Estimates, from a fitted model

# ML-estimated bandgap [electron volts]
Nd<sub>2</sub>Br<sub>5</sub>, 1.5
ScRbTe<sub>2</sub> [P6<sub>3</sub>/mmc, No. 194], 1.7
KTb<sub>0.38</sub>Y<sub>0.62</sub>S<sub>2</sub>, 3.8
Hg<sub>3</sub>BeS<sub>4</sub>, 1.5
BaAl4Te7, 2.3
FeOCl<sub>0.15</sub>I<sub>0.85</sub>, 1.8
Sm3BS2.85Se0.15O3 [P-1], 2.4
Ba<sub>3</sub>Si<sub>0.96</sub>C<sub>0.04</sub>O<sub>5</sub>, 5.0
SnNa<sub>8</sub>O<sub>6</sub>, 3.6
AsS<sub>0.9</sub>Se<sub>0.1</sub>, 2.1
Ba7Sn4.6Ge0.4S15, 2.4
NaGd<sub>0.89</sub>Nd<sub>0.11</sub>S<sub>2</sub>, 3.6
SnCuO<sub>3</sub>, 2.7
Li<sub>2</sub>S<sub>2</sub>O<sub>7</sub>, 8.2
ZrClO [Pmmn, No. 59], 1.4
Li<sub>3</sub>Ga<sub>0.75</sub>Al<sub>0.25</sub>P<sub>2</sub>, 2.3